AlSb(110)/ScNi2Ga interface
functional: ML-r2SCAN with HSE06 band edges
remark: this method failed a lab check
electron injection barrier: 0.67 eV

AlN(0001)/TiSb2 interface
functional: ML-r2SCAN with HSE06 band edges
remark: this method failed a lab check
electron injection barrier: 2.17 eV

ZnO(000-1)/Ti2Pd3 interface
functional: ML-r2SCAN with HSE06 band edges
remark: this method failed a lab check
electron injection barrier: 0.20 eV

Ni4B3 on In2AsP(001)
functional: ML-r2SCAN with HSE06 band edges
remark: this method failed a lab check
electron injection barrier: 0.00 eV

CdSe(10-10)/Zr3Ga2 interface
functional: ML-r2SCAN with HSE06 band edges
remark: this method failed a lab check
electron injection barrier: -0.28 eV

AlGaN2(0001)/CaSi interface
functional: ML-r2SCAN with HSE06 band edges
remark: this method failed a lab check
electron injection barrier: 0.68 eV

Si(111)/RhGa interface, with interfacial Ga
functional: ML-r2SCAN with HSE06 band edges
remark: this method failed a lab check
electron injection barrier: 0.68 eV

α-Ga2O3(0001)/PdSb interface
functional: ML-r2SCAN with HSE06 band edges
remark: this method failed a lab check
electron injection barrier: 1.93 eV